Machine-learning estimates, not calculations

tetragonal FePd(001) deposited on rhombohedral PtCoO2(01-12)
functional: estimated r2SCAN+rVV10
work of separation per unit area: 3.77 J m-2

cubic HoS(100) deposited on cubic YB12(111)
functional: estimated r2SCAN+rVV10
work of separation per unit area: 2.3 J m-2

Mg(0001)/BaWO4(101) stack
functional: estimated r2SCAN+rVV10
remark: this method failed a lab check: a work of adhesion's change between two substrates
interface separation energy: 0.4 J m-2

cubic V3Sb(111) deposited on tetragonal HfGeO4(112)
functional: estimated r2SCAN+rVV10
remark: this method failed a lab check: work of separation
work of separation per unit area: 2.98 J m-2

hexagonal Pt2Si3(10-10) deposited on tetragonal BaTiO3(100)
functional: estimated r2SCAN+rVV10
remark: this method failed a lab check: work of separation
work of separation per unit area: 1.4 J m-2

Ama2 Sr2GeSe4(010) on C2/c LiTa3O8(110)
functional: estimated r2SCAN+rVV10
work of separation per unit area: 0.63 J m-2

P63/mcm Hf5Si3(10-10) on P-43m Cu3NbS4(110)
functional: estimated r2SCAN+rVV10
remark: this method failed a lab check: work of separation
work of separation per unit area: 2.6 J m-2

Fm-3m ZrO2(110) on C2/c YNbO4(010)
functional: estimated r2SCAN+rVV10
work of separation per unit area: 1.31 J m-2

Cmcm CaTi2O4(010) on Pn-3m Cu2O(111)
functional: estimated r2SCAN+rVV10
remark: this method failed a lab check: work of separation
work of separation per unit area: 2.46 J m-2

cubic Cu3Au(100) deposited on orthorhombic SrNbO3(101)
functional: estimated r2SCAN+rVV10
work of separation per unit area: 1.78 J m-2

cubic Pt(100) deposited on tetragonal Cu2CdGeTe4(001)
functional: estimated r2SCAN+rVV10
remark: this method failed a lab check: work of separation
work of separation per unit area: 2.52 J m-2

trigonal Co2AlSi2(01-11) deposited on cubic ZnSe(110)
functional: estimated r2SCAN+rVV10
remark: this method failed a lab check: work of separation
work of separation per unit area: 1.29 J m-2

orthorhombic Ba2ZnAs2(010) deposited on tetragonal BAsO4(100)
functional: estimated r2SCAN+rVV10
work of separation per unit area: 0.71 J m-2

trigonal GaAsO4(01-12) deposited on orthorhombic ScAlO3(100)
functional: estimated r2SCAN+rVV10
work of separation per unit area: 1.83 J m-2

cubic LaMg(110) deposited on cubic Cu(100)
functional: estimated r2SCAN+rVV10
work of separation per unit area: 2.5 J m-2

rhombohedral Bi4Se3(0001) deposited on tetragonal TiGa3(112)
functional: estimated r2SCAN+rVV10
work of separation per unit area: 0.84 J m-2

hexagonal Ti2AlC(0001) deposited on tetragonal ZnCN2(110)
functional: estimated r2SCAN+rVV10
remark: this method failed a lab check: work of separation
work of separation per unit area: 2.44 J m-2

Fm-3m LaH2(111) on R3m InSe(0001)
functional: estimated r2SCAN+rVV10
remark: this method failed a lab check: work of separation
work of separation per unit area: 1.61 J m-2

cubic SrO(100) deposited on cubic Bi4Ge3O12(100)
functional: estimated r2SCAN+rVV10
work of separation per unit area: 0.65 J m-2

monoclinic Gd3BiO3(100) deposited on tetragonal AlGaAs2(112) [zincblende (110)]
functional: estimated r2SCAN+rVV10
work of separation per unit area: 1.33 J m-2

orthorhombic PtGe2(110) deposited on trigonal MgI2(0001)
functional: estimated r2SCAN+rVV10
remark: this method failed a lab check: work of separation
work of separation per unit area: 0.2 J m-2

tetragonal TiAlN2(001) [rock salt (100)] deposited on rhombohedral Ti8C5(01-12)
functional: estimated r2SCAN+rVV10
work of separation per unit area: 4.9 J m-2

tetragonal MoSi2(101) deposited on tetragonal NbPd3(101)
functional: estimated r2SCAN+rVV10
work of separation per unit area: 4.36 J m-2

orthorhombic CuSe2(010) deposited on rhombohedral BaSnF6(10-10)
functional: estimated r2SCAN+rVV10
remark: this method failed a lab check: work of separation
work of separation per unit area: 0.2 J m-2